Estimates for ideal, clean interfaces

With surrogate r2SCAN+rVV10, we obtain for a Fe(110) coating on YF₃(001) (remark: this method failed a lab check: a work of adhesion's change between two substrates) a work of separation (WoS) of 0.92 J/m^2.
With surrogate r2SCAN+rVV10, we obtain for Li(110)/CsCuO(010) (remark: this method failed a lab check: work of separation) a work of interfacial separation of 0.63 J/m^2.
Calculations on CaMg₂As₂(0001)/Cs₂O(0001) with surrogate r2SCAN+rVV10 yield a work of interfacial separation of 0.21 J/m^2.
Calculations on NiSb₂(010)/LaRh₂(110) with surrogate r2SCAN+rVV10 yield a work of interfacial separation of 2.62 J/m^2.
Calculations on Fm-3m DyH2(111) on Fm-3m CdF2(111) with surrogate r2SCAN+rVV10 (remark: this method failed a lab check: work of separation) yield a work of interfacial separation of 2.16 J/m^2.
With surrogate r2SCAN+rVV10, we obtain for Fd-3m HfMo2(100) on C2/c BeP2(110) (remark: this method failed a lab check: work of separation) a work of interfacial separation of 3.59 J/m^2.
With surrogate r2SCAN+rVV10, we obtain for Li(100)/Ge(111) (remark: this method failed a lab check: work of separation) a work of interfacial separation of 2.18 J/m^2.
With surrogate r2SCAN+rVV10, we obtain for La₂O₂Se(0001)/Ca₂V₂O₇(101) a work of interfacial separation of 0.84 J/m^2.
With surrogate r2SCAN+rVV10, we obtain for P63/mmc Ho(10-10) on P63/mmc Ti2AlC(0001) a work of interfacial separation of 3.07 J/m^2.
With surrogate r2SCAN+rVV10, we obtain for monoclinic MoTe₂(001)/GdVO₄(100) (remark: this method failed a lab check: work of separation) a work of interfacial separation of 0.34 J/m^2.
With surrogate r2SCAN+rVV10, we obtain for Fm-3m DyH2(111) on Cmcm CaSO4(100) (remark: this method failed a lab check: work of separation) a work of interfacial separation of 0.85 J/m^2.
With surrogate r2SCAN+rVV10, we obtain for FeGa₃(001)/SrS(100) a work of interfacial separation of 0.85 J/m^2.
Calculations on RuO₂(110)/Li₂Se(110) with surrogate r2SCAN+rVV10 (remark: this method failed a lab check: work of separation) yield a work of interfacial separation of 1.13 J/m^2.
With surrogate r2SCAN+rVV10, we obtain for PtGe₂(010)/SnO(001) (remark: this method failed a lab check: work of separation) a work of interfacial separation of 0.67 J/m^2.
With surrogate r2SCAN+rVV10, we obtain for ScPd₃(100)/Bi₂Te₃(0001) (remark: this method failed a lab check: work of separation) a work of interfacial separation of 1.53 J/m^2.
With surrogate r2SCAN+rVV10, we obtain for I-4 ZnGa2Te4(100) on I-42d ZnSnAs2(100) a work of interfacial separation of 0.78 J/m^2.